non-crystalline Ge₁₉Sb₉S₇₂ by ML-HSE (remark: a learned potential made the glass) => estimated E_g excluding tail states 2.87 eV
non-crystalline 51.1SiO₂-42.6MgO-3.2Al₂O₃-3.2Ta₂O₅ (mol%) by ML-HSE (remark: a learned potential made the glass) => estimated E_g (with band tails) 5.41 eV
non-crystalline Sb₃₁As₆Se₅₀Te₁₃ by ML-HSE (remark: a learned potential made the glass) => estimated E_g excluding tail states 1.62 eV
non-crystalline Al₀.₆₃Si₀.₃₇O₀.₈₄₂N₀.₅₆₂ by ML-r²SCAN (remark: a learned potential made the glass) => estimated E_g (with band tails) 3.26 eV
amorphous Si24Nd7Se63S6 by ML-HSE (remark: a learned potential made the glass) => estimated E_g excluding tail states 2.88 eV
non-crystalline As₂₈Ge₂₆Te₃₉Se₇ by ML-HSE (remark: a learned potential made the glass) => estimated E_g excluding tail states 1.41 eV
amorphous Ge34Ga6S60 by ML-r²SCAN+D3 (remark: a learned potential made the glass) => estimated E_g excluding tail states 2.12 eV
non-crystalline Si₀.₆₂Sr₀.₃₈O₀.₈₆₁N₀.₅₀₆ by ML-HSE (remark: a learned potential made the glass) => estimated E_g (with band tails) 4.03 eV
non-crystalline As₃₃Si₁₀Sb₁₄S₂₈Se₁₅ by ML-HSE (remark: a learned potential made the glass) => estimated E_g excluding tail states 2.16 eV
non-crystalline Ge₂₈Se₄₃S₂₉ by ML-HSE (remark: a learned potential made the glass) => estimated E_g excluding tail states 2.61 eV
amorphous Sb65Ta23Y12 oxynitride with 30% N by ML-HSE (remark: a learned potential made the glass) => estimated E_g (with band tails) 2.90 eV
non-crystalline Ge₁₈Sb₈Te₆₄Se₁₀ by ML-HSE (remark: a learned potential made the glass) => estimated E_g excluding tail states 1.31 eV
non-crystalline Ge₃₀S₁₁Ga₉Te₄₂Se₈ by ML-HSE (remark: a learned potential made the glass) => estimated E_g excluding tail states 1.49 eV
non-crystalline Si₀.₉₅Al₀.₀₅O₁.₂₉₃N₀.₄₅₄ by ML-r²SCAN (remark: a learned potential made the glass) => estimated E_g (with band tails) 3.92 eV
amorphous As oxynitride with 28% N by ML-HSE (remark: a learned potential made the glass) => estimated E_g (with band tails) 3.24 eV
amorphous Si44Al32Ta13Sr11 oxide by ML-r²SCAN (remark: a learned potential made the glass) => estimated E_g (with band tails) 4.11 eV
amorphous As78Sr22 oxynitride with 30% N by ML-HSE (remark: a learned potential made the glass) => estimated E_g (with band tails) 3.42 eV
non-crystalline 57P₂O₅-43La₂O₃ (mol%) by ML-r²SCAN (remark: a learned potential made the glass) => estimated E_g (with band tails) 4.44 eV
non-crystalline Si₀.₉Ti₀.₁O₁.₆₀₇N₀.₂₆₂ by ML-HSE (remark: a learned potential made the glass) => estimated E_g (with band tails) 3.60 eV
non-crystalline Ge₂₃As₂₂Si₁₂S₄₃ by ML-HSE (remark: a learned potential made the glass) => estimated E_g excluding tail states 2.22 eV
non-crystalline Ge₄₅Sb₃Si₄Se₃₀Te₁₈ by ML-r²SCAN+D3 (remark: a learned potential made the glass) => estimated E_g excluding tail states 1.23 eV
amorphous Si₀.₅₈Mg₀.₄₂O₁.₃₃N₀.₁₆ by ML-r²SCAN (remark: a learned potential made the glass) => estimated E_g (with band tails) 3.67 eV
non-crystalline 69SiO₂-21MgO-10TiO₂ (mol%) by ML-r²SCAN (remark: a learned potential made the glass) => estimated E_g (with band tails) 3.17 eV
amorphous Sb27S73 by ML-r²SCAN+D3 (remark: a learned potential made the glass) => estimated E_g excluding tail states 1.41 eV